A fitted model's guesses for known or invented materials (not simulated directly)

Calculations on WCo6Ga5 (Pc) with ML-r2SCAN, quasi-harmonic to first order yield a r2SCAN-calculated average linear thermal expansivity at T = 300 K of 11.8 ×10⁻⁶ K⁻¹. Calculations on monoclinic Ge5S6 (C2/m, monoclinic) with ML-r2SCAN yield a bulk elastic modulus of 29.3 GPa.